Estimates, from a fitted model

Columns: ML-estimated formation energy [eV per atom]; ML-estimated fusion temperature [K]; ML-estimated bulk modulus [gigapascals]
KH<sub>2</sub>FO = -1.82, 597, 21.4
NbN<sub>0.9016</sub>As<sub>0.0784</sub> = -1.11, 2532, 283
Co<sub>2.46</sub>Al<sub>0.54</sub>O<sub>4</sub> = -1.71, 1903, 231
Nd5Sb3 = -1.13, 2159, 62
Gd3CBr3O4 = -2.81, 1442, 47.5
Sn<sub>2</sub>Yb<sub>2</sub>S<sub>7</sub> = -1.26, 1339, 57
BMnO3 = -2.38, 1542, 151
Fe<sub>3</sub>BeBr<sub>8</sub> = -0.89, 762, 16.7